Properties predicted by machine learning for possibly hypothetical materials:

## Pnma IrGe(001) on I-42d ZnGeAs2(100), fit 2
ML-r²SCAN+rVV10 results
remark: this method failed a lab check
work of separation per unit area: 1.7 J/m^2